Output of a DFT surrogate for real and hypothetical materials:

ML-DFT (r2SCAN) predicts that PtCoF8 (space group Fmmm) has an energetic preference for ferromagnetism over the lowest-lying alternative ordering of -6 meV per magnetic atom. ML-DFT (r2SCAN) gives VCrMo3 (space group Cmcm) an imaginary dielectric function ε2 (interband only) at 1.25 eV of 44.5. ML-DFT-PBEsol predicts that Rb3CdSn4(PO4)8 (space group P1) has a total magnetic moment per atom of 0.019 μB per atom. ML-r2SCAN shifted to the HSE06 gap gives MgCd3Sb2Se4O3 (space group C2/c) a long-wavelength index of refraction of 2.79. ML-r2SCAN+rVV10 predicts that ZnGaAlTe4 (space group I-4) has a hole density-of-states effective mass of 1.29 m0. ML-r2SCAN+rVV10 shifted to the HSE06 gap gives Ba2CaCl6 (space group P21/c) a Δn(λ → ∞) of 0.0109. ML-DFT (r2SCAN) predicts that a neutral Sr vacancy in SrPd2 (space group I4/mmm) (Sr-rich) has a formation energy before relaxation of 3.50 eV. ML-DFT (r2SCAN) gives K2RbGaF6 (space group Fm-3m) an E_coh of 4.07 eV/atom. ML-DFT (r2SCAN) predicts that TaPd5Al (space group P4/mmm) has a dielectric loss factor ε″ at 633 nm wavelength of 36.3. ML-DFT (r2SCAN) gives Nb2GaBi6Ir2Pt4 (space group P4/mbm) a Debye sound velocity vD of 1.81 km/s. ML-DFT (r2SCAN) gives Zr4VZn7Cu3Ag5 (space group Pm) a Debye temperature θD of 295 K. ML-r2SCAN+rVV10 predicts that NbVSe4 (space group P2/m) has a Debye sound velocity vD of 2.16 km/s.